All results below come from a machine-learned surrogate that estimates what the named method would give; none is a calculation or measurement. Some random noise has been added.

The value we adopt for the surrogate HSE06 association energy (energy released on pairing, with all species neutral) of the O interstitial captured by the V_As defect in InGaAs2 (P-4m2) is 2.86 eV.
In this work, the pair dissociation energy (energy needed to split the neutral pair into isolated neutral defects) for zinc-blende AlAs containing one Br atom in place of a host As atom and Ti substituting for Al as nearest neighbours at the surrogate HSE06 level is 0.4 eV.
The surrogate HSE06 association energy (energy released on pairing, with all species neutral) for the Cr_La substitutional defect and the Sc_i defect in adjacent positions in the La2O3 (P-3m1) lattice is 2.16 eV.
The surrogate HSE06 value of the pairwise binding energy for a vacant La site adjacent to the Nb-on-La substitution in hexagonal La2O3 (remark: all defects neutral) is 4.4 eV.
In the case of a complex of Sc substituting for Ga and the N monovacancy at nearest-neighbour separation in wurtzite GaN, the neutral binding energy (referenced to the two isolated neutral defects, positive if pairing is favoured) from surrogate HSE06 is 1.18 eV.
For the binding energy for the centre in monolayer WS2 resulting from the capture of a single Pd adatom by a vacant W site (remark: all defects neutral), the surrogate HSE06 value is 4.0 eV.
